Predictions of a model fitted to DFT for possibly hypothetical materials:

With ML-HSE06+SOC, we obtain for the In0.125Ga0.875As0.125Sb0.875/In0.4375Al0.5625As0.4375Sb0.5625 heterojunction (substrate: GaAs(001)) (remark: this method failed a lab check) a valence band discontinuity ΔEv (positive if higher in In0.125Ga0.875As0.125Sb0.875) of 0.49 eV. With ML-HSE06+SOC, we obtain for the CdxMg1−xS (x = 0.9375)/Zn0.4375Mg0.5625S0.6875Te0.3125 heterojunction (substrate: AlAs0.75Sb0.25(001)) (remark: this method failed a lab check) a valence band discontinuity ΔEv (positive if higher in Cd0.9375Mg0.0625S) of -0.77 eV. Calculations on the In0.125Al0.4375Ga0.4375Sb/In0.9375Ga0.0625As0.875Sb0.125 heterojunction (substrate: AlAs0.25Sb0.75(001)) with ML-HSE06+SOC (remark: this method failed a lab check) yield a valence band discontinuity ΔEv (positive if higher in In0.125Al0.4375Ga0.4375Sb) of 0.38 eV. With ML-HSE06+SOC, we obtain for the AlxGa1−xN (x = 0.5)/MgxZn1−xO (x = 0.25) heterojunction (substrate: GaN(10−10)) (remark: this method failed a lab check) a valence band discontinuity ΔEv (positive if higher in Al0.5Ga0.5N) of -0.13 eV. Calculations on the In0.625Al0.25Ga0.125As/In0.625Al0.375As0.8125Sb0.1875 heterojunction (substrate: InP(001)) with ML-HSE06+SOC (remark: this method failed a lab check) yield a valence band discontinuity ΔEv (positive if higher in In0.625Al0.25Ga0.125As) of -0.24 eV. With ML-HSE06+SOC, we obtain for the CdS1−xTex (x = 0.625)/InxAl1−xAs (x = 0.25) heterojunction (substrate: MgTe(001)) (remark: this method failed a lab check) a valence band discontinuity ΔEv (positive if higher in CdS0.375Te0.625) of -0.36 eV. Calculations on the Sn/Si0.71875Ge0.1875Sn0.09375 heterojunction (substrate: Ge0.875Sn0.125(001)) with ML-HSE06+SOC (remark: this method failed a lab check) yield a valence band discontinuity ΔEv (positive if higher in Sn) of 0.26 eV. With ML-HSE06+SOC, we obtain for the InxAl1−xSb (x = 0.5)/InP heterojunction (substrate: CdTe(001)) (remark: this method failed a lab check) a valence band discontinuity ΔEv (positive if higher in In0.5Al0.5Sb) of 0.33 eV. With ML-HSE06+SOC, we obtain for the Zn0.8125Cd0.1875S0.875Te0.125/In0.125Ga0.875As0.8125P0.1875 heterojunction (substrate: Ge(110)) (remark: this method failed a lab check) a valence band discontinuity ΔEv (positive if higher in Zn0.8125Cd0.1875S0.875Te0.125) of -0.96 eV. Calculations on Al0.3125Ga0.6875As/In0.6875Ga0.3125As on MgS(001) with ML-HSE06+SOC (remark: this method failed a lab check) yield a valence band discontinuity ΔEv (positive if higher in Al0.3125Ga0.6875As) of -0.40 eV. With ML-HSE06+SOC, we obtain for Al0.375Ga0.625As0.3125P0.375Sb0.3125/GaAs0.5625Sb0.4375 on GaAs(001) (remark: this method failed a lab check) a valence band discontinuity ΔEv (positive if higher in Al0.375Ga0.625As0.3125P0.375Sb0.3125) of -0.45 eV. Calculations on the GaAs1−xPx (x = 0.3125)/AlAs1−xSbx (x = 0.125) heterojunction (substrate: GaAs(001)) with ML-HSE06+SOC (remark: this method failed a lab check) yield a valence band discontinuity ΔEv (positive if higher in GaAs0.6875P0.3125) of 0.19 eV. With ML-HSE06+SOC, we obtain for the GaAs1−xSbx (x = 0.125)/AlAs1−xSbx (x = 0.125) heterojunction (substrate: Ge(001)) (remark: this method failed a lab check) a valence band discontinuity ΔEv (positive if higher in GaAs0.875Sb0.125) of 0.51 eV. With ML-HSE06+SOC, we obtain for the InxGa1−xSb (x = 0.0625)/InxGa1−xSb (x = 0.3125) heterojunction (substrate: GaSb(001)) (remark: this method failed a lab check) a valence band discontinuity ΔEv (positive if higher in In0.0625Ga0.9375Sb) of -0.09 eV. Calculations on the InxAl1−xAs (x = 0.3125)/InxAl1−xAs (x = 0.75) heterojunction (substrate: InP(110)) with ML-HSE06+SOC (remark: this method failed a lab check) yield a valence band discontinuity ΔEv (positive if higher in In0.3125Al0.6875As) of -0.25 eV. With ML-HSE06+SOC, we obtain for the GaAs1−xPx (x = 0.5)/In0.4375Al0.3125Ga0.25As0.25P0.75 heterojunction (substrate: GaAs(110)) (remark: this method failed a lab check) a valence band discontinuity ΔEv (positive if higher in GaAs0.5P0.5) of 0.28 eV. Calculations on the MgSe1−xTex (x = 0.125)/Al0.6875Ga0.3125As0.5625Sb0.4375 heterojunction (substrate: InAs(110)) with ML-HSE06+SOC (remark: this method failed a lab check) yield a valence band discontinuity ΔEv (positive if higher in MgSe0.875Te0.125) of -1.74 eV. Calculations on In0.625Al0.25Ga0.125As/In0.25Ga0.75As on In0.75Al0.25As(001) with ML-HSE06+SOC (remark: this method failed a lab check) yield a valence band discontinuity ΔEv (positive if higher in In0.625Al0.25Ga0.125As) of -0.27 eV. Calculations on the Si0.15625Ge0.8125Sn0.03125/InxAl1−xP (x = 0.5625) heterojunction (substrate: InP(001)) with ML-HSE06+SOC (remark: this method failed a lab check) yield a valence band discontinuity ΔEv (positive if higher in Si0.15625Ge0.8125Sn0.03125) of 1.10 eV. Calculations on CdSe/AlAs0.5625Sb0.4375 on CdSe0.6875Te0.3125(001) with ML-HSE06+SOC (remark: this method failed a lab check) yield a valence band discontinuity ΔEv (positive if higher in CdSe) of -0.93 eV. Calculations on In0.25Ga0.75As/GaAs0.75Sb0.25 on InP(001) with ML-HSE06+SOC (remark: this method failed a lab check) yield a valence band discontinuity ΔEv (positive if higher in In0.25Ga0.75As) of -0.21 eV. Calculations on ZnTe/Al0.8125Ga0.1875As0.8125P0.1875 on InP(001) with ML-HSE06+SOC (remark: this method failed a lab check) yield a valence band discontinuity ΔEv (positive if higher in ZnTe) of 0.40 eV. With ML-HSE06+SOC, we obtain for the In0.125Ga0.875As0.1875Sb0.8125/CdSe heterojunction (substrate: AlAs0.375Sb0.625(001)) (remark: this method failed a lab check) a valence band discontinuity ΔEv (positive if higher in In0.125Ga0.875As0.1875Sb0.8125) of 1.40 eV. Calculations on the In0.75Ga0.25As0.75Sb0.25/InxAl1−xAs (x = 0.625) heterojunction (substrate: GaSb(001)) with ML-HSE06+SOC (remark: this method failed a lab check) yield a valence band discontinuity ΔEv (positive if higher in In0.75Ga0.25As0.75Sb0.25) of 0.29 eV.